Surrogate-model predictions for real and hypothetical materials

Crystal & Symmetry & System & Functional & Defect formation enthalpy ΔHf [eV] \\
\hline
Eu2MgIrO6 & P21/c, No. 14 & neutral Ir vacancy, iridium-rich environment & ML-r²SCAN & 3.75 \\
Ba5As2Se9(Se2) & C2/m, No. 12 & neutral Se vacancy, selenium-rich environment & ML-r²SCAN & 0.26 \\
gadolinium digermanate (Gd2Ge2O7) & P21/c, No. 14 & neutral O vacancy, oxygen-rich environment & ML-r²SCAN & 3.36 \\
MgCuSn2SiP5 & P1 & neutral Cu vacancy, Cu-rich & ML-r²SCAN & 1.44 \\
titanium orthosilicate (TiSiO4) & P2/c, No. 13 & neutral O vacancy, oxygen-rich environment & ML-r²SCAN & 5.37 \\
CaMg2Ge & P4/nmm, No. 129 & neutral Ca vacancy, calcium-rich environment & ML-r²SCAN & 1.92 \\
SrIrSn2 & Cmcm, No. 63 & neutral Sn vacancy, tin-rich environment & ML-r²SCAN & 1.88 \\
TaCoRu2 & Fm-3m, No. 225 & neutral Ta vacancy, tantalum-rich environment & ML-r²SCAN & 3.37 \\
calcium amidoborane (CaB2N2H10) & C2, No. 5 & neutral N vacancy, nitrogen-rich environment & ML-r²SCAN & 2.69 \\
Y3Pd4Si4 & I4/m, No. 87 & neutral Pd vacancy, palladium-rich environment & ML-r²SCAN & 2.31 \\
K3LiTa4Fe2N11 & Pm & neutral N vacancy, N-rich & ML-r²SCAN & -0.29 \\
Rb4CaSbI3 & P4/nmm, No. 129 & neutral I vacancy, iodine-rich environment & ML-r2SCAN+rVV10 & 3.81 \\
Mg2SbN3 & Cmc21, No. 36 & neutral Mg vacancy, magnesium-rich environment & ML-r²SCAN & 6.70 \\
ordered NiCuGa0.25Al1.75 & P4/mmm, No. 123 & neutral Cu vacancy, copper-rich environment & ML-r²SCAN & 0.05 \\
Pd2PtSi3 & P6/mmm & neutral Si vacancy, Si-rich & ML-r²SCAN & 0.35 \\
SnMoO2 & C2/m, No. 12 & neutral O vacancy, oxygen-rich environment & ML-r2SCAN+U & 4.18 \\